Task: estimate the ML-HSE06 result for Cs3PdSi4 (space group Pmmn).
Answer: electronic permittivity 7.4

Q: What does ML-HSE06 give for Zn(IO3)2 (space group Pa-3, #205)?
A: The electronic permittivity is 3.5.

Q: What does ML-HSE06 give for CaCd2As2 (space group P-3m1, #164)?
A: The electronic permittivity is 11.

Q: What does ML-r²SCAN give for SnP2N4 (space group R-3m, #166)?
A: The electronic permittivity by r2SCAN is 5.7.

Task: estimate the ML-r²SCAN result for BaZr(BO3)2 (space group R-3, #148).
Answer: electronic permittivity 3.2

Q: What does ML-HSE06 give for Mg2(SeO3)F2 (space group Pnma)?
A: The electronic permittivity is 2.6.

Task: estimate the ML-r²SCAN result for YAlInGaS6 (space group R3m, #160).
Answer: electronic permittivity 5.8

Task: estimate the ML-r²SCAN result for CaAl2SiP4 (space group I-4, #82).
Answer: electronic permittivity by r2SCAN 8

Task: estimate the ML-r²SCAN result for La3Dy5O12 (space group P1, #1).
Answer: electronic permittivity 3.9

Task: estimate the ML-HSE06 result for TaNbI6O2 (space group R32, #155).
Answer: electronic permittivity 6.1

Q: What does ML-r²SCAN0 give for Sr2Hg(BO3)2 (space group Pbca, #61)?
A: The electronic permittivity is 2.9.

Task: estimate the ML-HSE06 result for Ba3GeP4 (space group Pnma, #62).
Answer: electronic permittivity 9

Q: What does ML-r²SCAN give for Zn18I6BrN9Cl2 (space group P-3m1)?
A: The electronic permittivity by r2SCAN is 5.4.

Task: estimate the ML-r²SCAN result for SnWO4 (space group P3_121, #152).
Answer: electronic permittivity by r2SCAN 4.1

Task: estimate the ML-r²SCAN result for BaSrHgSi2O7 (space group P222, #16).
Answer: electronic permittivity 3.3

Q: What does ML-r²SCAN give for Te2As5P5 (space group P2_1/m, #11)?
A: The electronic permittivity is 12.

Q: What does ML-r²SCAN give for Be5Zn7P8 (space group P-4m2, #115)?
A: The electronic permittivity by r2SCAN is 11.

Q: What does ML-r²SCAN give for ZnGa2TeN4 (space group I-42m, #121)?
A: The electronic permittivity by r2SCAN is 7.6.

Q: What does ML-r²SCAN give for K2Cr2NpS6 (space group C2/m, #12)?
A: The electronic permittivity by r2SCAN is 5.8.

Task: estimate the ML-HSE06 result for BaPt(TaO4)2 (space group C2/m, #12).
Answer: electronic permittivity 4.1

Q: What does ML-r²SCAN+U and HSE06 give for Mn2CaO3 (space group Pmmn, #59)?
A: The electronic permittivity is 4.0.

Task: estimate the ML-r²SCAN result for WO2(SeO3) (space group Cc).
Answer: electronic permittivity by r2SCAN 4.5

Task: estimate the ML-HSE06 result for Ni2HfSnO6 (space group R3).
Answer: electronic permittivity 4.3

Task: estimate the ML-r²SCAN result for Pb2SbF7 (space group Cmc2_1, #36).
Answer: electronic permittivity 3.1

Task: estimate the ML-r²SCAN result for Tl2GeWO8 (space group I-4).
Answer: electronic permittivity 5.7

Task: estimate the ML-r²SCAN result for AgCu2TaSe4 (space group Pma2, #28).
Answer: electronic permittivity by r2SCAN 6.3

Q: What does ML-HSE06 give for NaTiO(PO4) (space group P-1, #2)?
A: The electronic permittivity is 3.4.

Task: estimate the ML-HSE06 result for C19H14N2O4 (space group P-1, #2).
Answer: electronic permittivity 3.1

Task: estimate the ML-r²SCAN and r²SCAN+rVV10 result for Li3Al3Cd2S10 (space group C2/m).
Answer: electronic permittivity 4.9

Task: estimate the ML-r²SCAN result for Hf3Th9Sc8N24 (space group P-1, #2).
Answer: electronic permittivity 9

Task: estimate the ML-r²SCAN result for Sc6Bi2SO15 (space group R-3, #148).
Answer: electronic permittivity by r2SCAN 4.9

Task: estimate the ML-r²SCAN result for LiSb3O4I2 (space group Amm2, #38).
Answer: electronic permittivity by r2SCAN 6.6